K$_2$SrNpO$_5$ [#71]; ML-r²SCAN shifted to the HSE06 gap; zero-frequency electronic birefringence Δn(0) 0.055